Approximate values from a learned model for real and hypothetical materials.

| crystal | symmetry | functional | remark | highest phonon wavenumber at q = 0 (without LO–TO splitting) [cm⁻¹] |
|---|---|---|---|---|
| Be2SiO4 (beryllium silicate) | P3m1 | ML-r²SCAN | without LO-TO splitting | 1071 |
| Sr4S3Se | P1 | ML-HSEsol | without LO-TO splitting | 237 |
| CsKReF6 | Cmmm | ML-r²SCAN | without LO-TO splitting | 617 |
| CaAg2WS4 | Pca21 | ML-r2SCAN+rVV10 | without LO-TO splitting | 431 |
| Ca3Zn2Si3Sb3As5 | C2 | ML-r2SCAN+rVV10 | without LO-TO splitting | 440 |
| MgAs2O6 | P-31m | ML-r²SCAN | without LO-TO splitting | 752 |
| Ba2GeGd4S10 | P42/mbc | ML-r2SCAN+rVV10 | without LO-TO splitting | 422 |
| Ca2GeO4 (calcium orthogermanate) | Pbca | ML-HSE | without LO-TO splitting | 806 |
| CaV2O(PO4)2 | Pnma | ML-r2SCAN+U | without LO-TO splitting | 1188 |
| ZnB2C8N8 (zinc tetracyanoborate) | P-3m1 | ML-r2SCAN+rVV10 | without LO-TO splitting | 2477 |
| Hf7SiO16 | P21 | ML-r2SCAN+U | without LO-TO splitting | 890 |
| Cs9TaNb2Te12 | P31m | ML-r²SCAN | without LO-TO splitting | 252 |
| Cd2SrF8 | C2/m | ML-r²SCAN | without LO-TO splitting | 479 |
| CoNb2Mo2S8 | Imm2 | ML-r²SCAN | without LO-TO splitting | 439 |
| Dy2Mo3O12 | Ia-3d | ML-PBE0 | without LO-TO splitting | 1015 |
| NaLiAg4Sb2Se8 | I-4 | ML-r2SCAN+rVV10 | without LO-TO splitting | 307 |
| Ca2SiFe6 | R-3m | ML-HSE | without LO-TO splitting | 366 |
| CdGaAlTe3Se | P1 | ML-r2SCAN+rVV10 | without LO-TO splitting | 334 |
| EuF2 (europium difluoride) | P4/n | ML-r2SCAN+rVV10 | without LO-TO splitting | 366 |
| La2Nd4O9 | Pbam | ML-HSE | without LO-TO splitting | 637 |
| Sr6Ca2ScB3Br4N8 | P-3 | ML-r²SCAN | without LO-TO splitting | 1735 |
| Ti2Si | P-62m | ML-r²SCAN | without LO-TO splitting | 442 |
| Mg5OS4 | I-4 | ML-r2SCAN+rVV10 | without LO-TO splitting | 486 |
| HfZr11Pd2Rh2 | C2/m | ML-r²SCAN | without LO-TO splitting | 227 |
| Rb5Gd4Si4O16F | I-4 | ML-r²SCAN | without LO-TO splitting | 971 |
| Cs2CaCl3F | Immm | ML-r2SCAN+rVV10 | without LO-TO splitting | 339 |
| Li2BiGaS4 | Pmn21 | ML-r2SCAN+rVV10 | without LO-TO splitting | 408 |
| C2H20CuLi2N6O22P6 | P-1 | ML-r2SCAN+U | without LO-TO splitting | 3764 |
| LaGdSnZrO6 | P21 | ML-HSE | without LO-TO splitting | 704 |
| Cs3Mo2O7Br | P63/mmc | ML-r²SCAN | without LO-TO splitting | 966 |
| KSmTi3CuO9 | C2/m | ML-HSE | without LO-TO splitting | 844 |
| RuVO4 | I41md | ML-PBEsol+U | without LO-TO splitting | 760 |